Surrogate-model predictions

Compound & Method & W_sep [J m-2] \\
\hline
BiFeO3(11-20) with a NaI(110) overlayer & ML-r2SCAN+rVV10 & 0.62 \\